A machine-learned model estimated all of the following values to approximate the stated functional; they are not calculations or measurements. Some random noise has been added.

The ML-estimated HSE06 number for the cluster binding energy (isolated neutral vacancy and dopants minus the neutral cluster) of a vacant site bordered by two Ga in substitutional positions in silicon is 2.78 eV.
Evaluating the defect-pair binding energy (all species neutral, positive for attraction) for a complex of N on the Si sublattice and C substituting for Si at nearest-neighbour separation in silicon with ML-estimated HSE06 gives about 1.1 eV.
For one Ti atom in place of a host Si atom next to an interstitial Zr atom in silicon (remark: all defects neutral), the defect-defect binding energy expected from ML-estimated HSE06 is 1.52 eV.
This section concerns Re substituting for Ge in the first coordination shell of a substitutional H atom in Ge (Fd-3m), whose neutral-state binding energy in ML-estimated HSE06 is 1.7 eV.
